Compound	Method	Mass density (ρ) [g cm⁻³]
Ti₁₆.₅Si₉.₄Ta₆.₅O₆₇.₇ glass	an ML model of a learned potential	4.15
GeSbSeS glass (atomic ratio Ge:Sb:Se:S = 3:9:55:33)	an ML model of a learned potential	3.68
Si₁₆.₈Al₁₆.₅Sc₃.₃O₆₃.₄ glass	an ML model of a learned potential	2.58
SiAsTe glass (atomic ratio Si:As:Te = 7:45:48)	an ML model of a learned potential	5.07
Si₂₃.₅Ta₁₁.₆O₄₂.₈N₂₂.₁ glass	an ML model of a learned potential	4.42
SiAsSe glass (atomic ratio Si:As:Se = 18:5:77)	an ML model of a learned potential	3.54
GaGeS glass (atomic ratio Ga:Ge:S = 23:17:60)	an ML model of a learned potential	3.20
amorphous Si43La33Al24 oxynitride with 7% N	an ML model of a learned potential	4.01
GaAsSeS glass (atomic ratio Ga:As:Se:S = 11:3:37:49)	an ML model of a learned potential	3.20
SbTeSe glass (atomic ratio Sb:Te:Se = 43:52:5)	an ML model of a learned potential	5.96
GeTeS glass (atomic ratio Ge:Te:S = 14:34:52)	an ML model of a learned potential	3.76
GaGeSiS glass (atomic ratio Ga:Ge:Si:S = 11:16:18:55)	an ML model of a learned potential	2.59
Ga₃₀.₉Ta₆.₄₉Y₀.₇₆O₅₈.₁₄N₃.₇₁ glass	an ML model of a learned potential	5.03
amorphous Ge24Si10As15Se51	an ML model of a learned potential	4.11
AlGeSe glass (atomic ratio Al:Ge:Se = 13:41:46)	an ML model of a learned potential	4.43
Sc₃₇.₆Y₂.₄O₆₀ glass	an ML model of a learned potential	3.93
Si₂₁.₅La₁₆.₃O₅₁.₆N₁₀.₆ glass	an ML model of a learned potential	4.44
amorphous Sb17As11Te72	an ML model of a learned potential	5.92
Sc₁₅.₇Al₁₄.₆Si₈.₁O₆₁.₆ glass	an ML model of a learned potential	3.14
Si₃₂.₄Mg₁.₄O₆₆.₂ glass	an ML model of a learned potential	2.19
amorphous Y52As48 oxynitride with 29% N	an ML model of a learned potential	4.83
Ge₁₆.₄Sc₁₅.₃La₇.₄O₄₈.₇N₁₂.₂ glass	an ML model of a learned potential	4.57
amorphous Sb64La21Y15 oxynitride with 12% N	an ML model of a learned potential	5.26
amorphous Si70Ta17La13 oxide	an ML model of a learned potential	3.58
Si₁₆.₈Al₁₄.₇Ti₄.₃O₆₄.₂ glass	an ML model of a learned potential	2.53
amorphous Ge24Sb17Si15S44	an ML model of a learned potential	3.29
GaGeS glass (atomic ratio Ga:Ge:S = 16:11:73)	an ML model of a learned potential	2.58
amorphous Si36Ga8Se56	an ML model of a learned potential	3.41
amorphous La61Si39 oxynitride with 16% N	an ML model of a learned potential	5.15
amorphous Ge25Sb5Te70	an ML model of a learned potential	5.45
Si₂₇.₉Al₅.₂Sc₁.₄O₆₅.₆ glass	an ML model of a learned potential	2.27
amorphous Si61La39 oxide	an ML model of a learned potential	4.00